Estimated by a model fitted to DFT

According to ML-r2SCAN+rVV10, SnO$_{2}$ (100) (P4$_{2}$/mnm) grown on Ga$_{3}$PO$_{7}$ (11-20) (R3m) has a W$_{sep}$ of 1.3 J/m2.
According to ML-r2SCAN+rVV10, Sr$_{2}$TiO$_{4}$ (001) (I4/mmm) grown on Ge (110) (Fd-3m) has a W$_{sep}$ of 0.8 J/m2.
At the ML-r2SCAN+rVV10 level, Ti$_{6}$O (10-10) (P-31c) grown on InTe (100) (Fm-3m) shows a W$_{sep}$ of 2.4 J/m2.
According to ML-r2SCAN+rVV10, LuRh$_{2}$ (111) (Fd-3m) grown on BaTe$_{3}$ (101) (P-42$_{1}$m) (remark: this method failed a lab check: work of separation) has a W$_{sep}$ of 2.4 J/m2.
At the ML-r2SCAN+rVV10 level, K$_{2}$HgO$_{2}$ (001) (I4/mmm) grown on Cu$_{2}$HgSiTe$_{4}$ (001) (I-42m) shows a W$_{sep}$ of 0.3 J/m2.
At the ML-r2SCAN+rVV10 level, W (110) (Im-3m) grown on YAg (110) (Pm-3m) shows a W$_{sep}$ of 3.3 J/m2.
At the ML-r2SCAN+rVV10 level, NbAs (001) (I4$_{1}$md) grown on BaPbO$_{3}$ (121) (Imma) (remark: this method failed a lab check: work of separation) shows a W$_{sep}$ of 4.7 J/m2.
At the ML-r2SCAN+rVV10 level, BaPd (010) (Cmcm) grown on SnTe (110) (Fm-3m) (remark: this method failed a lab check: work of separation) shows a W$_{sep}$ of 1.2 J/m2.